These notes report only estimates from a machine-learned model of what the named methods would give, not calculations or measurements. Some random noise has been added.

The entry for the Pb(111)/Al-ended 211 MAX-type Ti2AlC(0001) interface with 8.3e14 atoms/cm² of N (remark: this method has passed no lab check, and failed one on pairs that react) records the ML-r2SCAN+rVV10 work of separation (relaxed separated slabs minus the joined interface, per unit area, with the impurity on its preferred side) as about 0.62 J/m2.
The total cluster binding energy that ML-HSE06 assigns to the B2Bi2V complex in germanium (remark: all defects neutral) is 4.1 eV.
The ML-HSE06 functional places the pair binding energy for substitutional Cl on the P site as a nearest neighbour of Cl on the P sublattice in GaP (remark: all defects neutral) at 0.2 eV.
[ML-HSE06] The pair stabilization energy (energy saved by combining two neutral defects into a neutral complex) for a single B interstitial in the first coordination shell of interstitial Ni in SiGe (F-43m) is 1.3 eV.
[ML-HSE06] The pair binding strength (energy by which the neutral pair lies below its separate neutral constituents) for an extra Nb atom between lattice sites and one B atom in an interstitial position side by side in ZnS is about 3.5 eV.
If you need the relaxed separation work (lower of the values for leaving the impurity on the film or on the substrate) for In(101) deposited over N at a coverage of 0.62 ML on Sr-ended cubic perovskite-type SrVO3(001) (remark: this method has passed no lab check, and failed one on pairs that react), ML-r2SCAN+rVV10 gives 0.38 J/m².
The ML-r2SCAN number for the interfacial dopant segregation energy of Y on Si(111) with a single Mn interstitial at the interface (remark: an idealized interface) is about -0.9 eV.
In this work, the incremental binding energy (separate cluster and interstitial minus the combined complex, all neutral) for the complex formed when the Pt_i defect joins a vacancy with two Ga on neighbouring lattice sites in germanium at the ML-HSE06 level is about 3.9 eV.
ML-HSE06 | the 1NN complex of an extra vanadium atom between lattice sites with the In_Si substitutional defect in Si2N2O | neutral-pair binding energy | 5.5 eV
The ML-r2SCAN+rVV10 data give the relaxed work of separation (impurity left on the energetically preferred surface) for the Ir(001)/rhenium trioxide-type ReO3(110) junction incorporating O at an areal density of 5.1 nm^-2 (remark: this method has passed no lab check, and failed one on pairs that react) as 1.9 J/m².
